Surrogate-model predictions

When VRh3 (110) [Pm-3m] with a Rh (100) [Fm-3m] overlayer is calculated with ML-predicted r²SCAN+rVV10, the work of separation is 5.57 J/m². When TiGa3 (112) [I4/mmm] with a Nb3Au (110) [Pm-3n] overlayer is calculated with ML-predicted r²SCAN+rVV10, the work of separation is 3.6 J/m². When P63/mmc Dy(0001) on Fm-3m NbN(100) is calculated with ML-predicted r²SCAN+rVV10, the work of separation is 2.9 J/m². We ran ML-predicted r²SCAN+rVV10 on IrF3 (01-12) [R-3c] with a NiSi2 (110) [Fm-3m] overlayer (remark: this method failed a lab check: work of separation) and found that its work of separation is 1.38 J/m².